formula	space group	functional	remark	result
amorphous Ta44Si23Mg21La12 oxide	-	ML-HSE06	a learned potential made the glass	predicted Eg (with band tails) 5.06 eV
Lu2O2TiN2	P-3m1	ML-r²SCAN	-	average electron effective mass 0.85 mₑ
HgRbI3	Pnma	ML-r²SCAN	-	r2SCAN electronic dielectric constant 4.24
Ag3Y4N8	I-42m	ML-r2SCAN+rVV10	-	ΔEf -0.68 eV per atom